Surrogate-model predictions

{"compound": "monoclinic ZrO2", "system": "potassium–carbon complex (K(Zr)–C(O))", "method": "surrogate HSE06", "remark": "shallow levels aren't counted", "transition level above valence band (+5/+4) [eV]": 1.24}
{"compound": "β-Si3N4", "system": "silicon–phosphorus complex (Si(i)–P(Si))", "method": "ML-predicted HSE06", "remark": "shallow levels aren't counted", "transition level above valence band (+3/+1) [eV]": 1.52}
{"compound": "4H-SiC", "space_group": "P63mc", "system": "hydrogen–cobalt complex (H(i)–Co(i))", "method": "ML-predicted HSE06", "remark": "shallow levels aren't counted", "transition level above valence band (+2/+1) [eV]": 1.11}
{"compound": "hexagonal BN", "system": "nitrogen–bromine complex (N(B)–Br(N))", "method": "surrogate HSE06", "remark": "shallow levels aren't counted", "transition level above valence band (+1/0) [eV]": 3.63}
{"compound": "cubic CeO2", "system": "lanthanum–carbon complex (La(Ce)–C(Ce))", "method": "ML-HSE06", "remark": "shallow levels aren't counted", "transition level above valence band (-3/-5) [eV]": 3.51}
{"compound": "bixbyite In2O3", "space_group": "Ia-3", "system": "fluorine–chromium complex (F(i)–Cr(i))", "method": "ML-HSE06", "remark": "shallow levels aren't counted", "transition level above valence band (+3/+2) [eV]": 0.08}
{"compound": "wurtzite GaN", "space_group": "P63mc", "system": "zinc–manganese complex (Zn(Ga)–Mn(Ga))", "method": "ML-predicted HSE06", "remark": "shallow levels aren't counted", "transition level above valence band (-1/-2) [eV]": 2.28}
{"compound": "monoclinic Ga2O3", "system": "iodine–aluminum complex (I(O)–Al(Ga))", "method": "surrogate HSE06", "remark": "shallow levels aren't counted", "transition level above valence band (+4/+3) [eV]": 0.21}
{"compound": "monoclinic HfO2", "space_group": "P21/c", "system": "Al on Hf's site next to interstitial N", "method": "ML-estimated HSE06", "remark": "shallow levels aren't counted", "transition level above valence band (+4/+2) [eV]": 0.43}
{"compound": "corundum (Al2O3)", "system": "vacancy–phosphorus complex (Vac(O)–P(O))", "method": "ML-predicted HSE06", "remark": "shallow levels aren't counted", "transition level above valence band (+5/+4) [eV]": 0.95}
{"compound": "cubic Y2O3", "space_group": "Ia-3", "system": "lithium–boron complex (Li(Y)–B(Y))", "method": "surrogate HSE06", "remark": "shallow levels aren't counted", "transition level above valence band (-2/-3) [eV]": 5.56}
{"compound": "zinc-blende Si0.5Ge0.5", "space_group": "F-43m", "system": "vacancy–nitrogen complex (Vac(Si)–N(Ge)), chemically ordered alloy", "method": "estimated HSE06", "remark": "shallow levels aren't counted", "transition level above valence band (-1/-2) [eV]": 0.86}
{"compound": "cubic BAs", "system": "tin–lithium complex (Sn(B)–Li(B))", "method": "ML-estimated HSE06", "remark": "shallow levels aren't counted", "transition level above valence band (0/-1) [eV]": 0.61}
{"compound": "low quartz (SiO2)", "system": "oxygen–selenium complex (O(i)–Se(O))", "method": "surrogate HSE06", "remark": "shallow levels aren't counted", "transition level above valence band (0/-2) [eV]": 5.15}
{"compound": "wurtzite ZnO", "system": "copper–silver complex (Cu(Zn)–Ag(Zn))", "method": "ML-HSE06", "remark": "shallow levels aren't counted", "transition level above valence band (+1/0) [eV]": 0.27}
{"compound": "cuprite Cu2O", "system": "silicon–germanium complex (Si(Cu)–Ge(Cu))", "method": "surrogate HSE06", "remark": "shallow levels aren't counted", "transition level above valence band (+2/+1) [eV]": 0.95}